compound & space group & functional & mean linear CTE at 300 K [10⁻⁶/K] \\
\hline
Cd$_{3}$S$_{2}$Sc$_{2}$ & #166 & ML-r²SCAN & 17.7 \\